Neural-network predictions for materials that may not exist (not first-principles results).

formula, method, remark, static dielectric constant
amorphous Hf81Sr12Ti7 oxide, ML-r2SCAN meta-GGA, a learned potential made the glass, 18.4
amorphous Se0.72Te0.23In0.05, ML-r2SCAN meta-GGA, a learned potential made the glass, 17.0
amorphous Se0.5Ge0.32Sn0.18, ML-r2SCAN meta-GGA, a learned potential made the glass, 26.1
amorphous Al0.76Hf0.15Sr0.09O1.53, ML-r2SCAN meta-GGA, a learned potential made the glass, 10.4
amorphous silicon barium oxynitride (Si0.54Ba0.46O0.381N0.773), ML-r2SCAN meta-GGA, a learned potential made the glass, 13.5
amorphous Zn53Ge21Ga16Zr10 oxide, ML-r2SCAN meta-GGA, a learned potential made the glass, 12.7
amorphous Se0.74Ge0.21Ga0.05, ML-r2SCAN meta-GGA, a learned potential made the glass, 8.3
amorphous Si41Mg40Al19 oxide, ML-r2SCAN meta-GGA, a learned potential made the glass, 7.07
amorphous In58Sn24Si18 oxide, ML-r2SCAN meta-GGA, a learned potential made the glass, 13.5
amorphous Si96Hf4 oxynitride with 65% N, ML-r2SCAN meta-GGA, a learned potential made the glass, 7.46
"amorphous Si-C-N-B (29 at.% C, 18 at.% N and 9 at.% B, balance Si, density 2.613 g/cm³)", ML-r2SCAN meta-GGA, a learned potential made the glass, 11.5
amorphous Hf68Al14Sr10La8 oxide, ML-r2SCAN meta-GGA, a learned potential made the glass, 17.3
amorphous As50Ti50 oxide, ML-r2SCAN meta-GGA, a learned potential made the glass, 15.2
amorphous aluminum barium oxynitride (Al0.72Ba0.28O1.075N0.19), ML-r2SCAN meta-GGA, a learned potential made the glass, 10.9
amorphous Ta94Fe6 oxide, ML-r2SCAN meta-GGA, a learned potential made the glass, 19.2
amorphous Ta0.72Hf0.15Al0.13O2.29, ML-r2SCAN meta-GGA, a learned potential made the glass, 16.5